* strontium titanium oxide SrTi4O8 (C2/m, No. 12), neutral vacancy on the strontium sublattice (V_Sr), strontium chemical potential at its upper limit: ML-r2SCAN+U defect formation enthalpy ΔH_f 4.64 eV